Approximate values: calculated results with some random noise added.

Turning to Al replacing Ga or In at the interface of In0.25Ga0.75N grown on GaN(0001) (2.85 x 10^14 cm^-2), the approximate r2SCAN interfacial segregation energy relative to bulk In0.25Ga0.75N amounts to about -0.07 eV.
Estimated ΔE_seg (bulk Si → interface) for Te in place of Ge or Si at the interface of Si0.5Ge0.5 on Si(110) (1.19×10¹⁴ per cm²) (remark: the alloy is an ordered stand-in) (approximate r2SCAN): -0.06 eV.
If approximate HSE06 is used for Be replacing Al or Ga at the interface of Al0.25Ga0.75N grown on GaN(0001) (2.85 x 10^14 cm^-2), the resulting interfacial segregation energy relative to bulk GaN is about -0.04 eV.
Checked the approximate r2SCAN interfacial segregation energy relative to bulk GaAs for the hydrogen interstitial at the interface between In0.5Ga0.5P and the GaAs(001) substrate (1.56 x 10^14 cm^-2) and got about -0.13 eV.
Modelling O as an interstitial at the interface of Si0.5Ge0.5 on Si(111) (1.95×10¹⁴ per cm²) (remark: the alloy is an ordered stand-in) with approximate r2SCAN, one finds that the interfacial segregation energy relative to bulk Si0.5Ge0.5 is about 0.02 eV.
Modelling C in place of As at the interface of Al0.5Ga0.5As on GaAs(001) (0.78×10¹⁴ per cm²) with approximate r2SCAN, one finds that the interfacial segregation energy relative to bulk Al0.5Ga0.5As is 0.0 eV.
The approximate HSE06 number for the interfacial segregation energy relative to bulk Si0.25Ge0.75 of B_Ge or B_Si at the Ge/Si0.25Ge0.75(001) heterointerface (1.59 x 10^14 cm^-2) (remark: the alloy is an ordered stand-in) is -0.04 eV.
Note on Tl replacing Ge or Si at the interface between Si0.5Ge0.5 and the Si(001) substrate (1.69 x 10^14 cm^-2) (remark: the alloy is an ordered stand-in): interfacial segregation energy relative to bulk Si0.5Ge0.5 with approximate HSE06 is 0.0 eV.
For O as an interstitial at the interface of Si0.5Ge0.5 on Si(111) (1.95×10¹⁴ per cm²) (remark: the alloy is an ordered stand-in), we find the approximate r2SCAN interfacial segregation energy relative to bulk Si0.5Ge0.5 to be about 0.03 eV.
For Ga replacing Ge or Si at the interface between Si0.5Ge0.5 and the Si(110) substrate (0.6 x 10^14 cm^-2) (remark: the alloy is an ordered stand-in), the interfacial segregation energy relative to bulk Si0.5Ge0.5 at the approximate r2SCAN level of theory is about 0.0 eV.
With approximate r2SCAN, the interfacial segregation energy relative to bulk In0.5Ga0.5P for Se replacing As or P at the interface of In0.5Ga0.5P grown on GaAs(001) (1.56 x 10^14 cm^-2) is 0.03 eV.
Approximate HSE06 ΔE_seg (bulk Si → interface) for the Si0.5Ge0.5/Si(110) heterojunction with O incorporated interstitially at the interface (1.19 x 10^14 cm^-2) (remark: the alloy is an ordered stand-in): -0.24 eV.
With approximate HSE06, the interfacial segregation energy relative to bulk In0.5Al0.5As for Te replacing As or P at the interface of In0.5Al0.5As grown on InP(001) (1.43 x 10^14 cm^-2) is about -0.01 eV.
Here the ΔE_seg (bulk Si → interface) for Ga replacing Ge or Si at the interface between Si0.5Ge0.5 and the Si(001) substrate (0.84 x 10^14 cm^-2) (remark: the alloy is an ordered stand-in) is given by approximate r2SCAN as about -0.21 eV.
Our approximate r2SCAN estimate of the interfacial segregation energy relative to bulk In0.5Ga0.5As for the copper interstitial at the interface between In0.5Al0.5As and the In0.5Ga0.5As(001) substrate (1.44 x 10^14 cm^-2) is about 0.0 eV.
Next is Al replacing Ga or In at the interface of In0.5Ga0.5As grown on InP(001) (0.72 x 10^14 cm^-2), where approximate r2SCAN puts the interfacial segregation energy relative to bulk InP at about 0.01 eV.
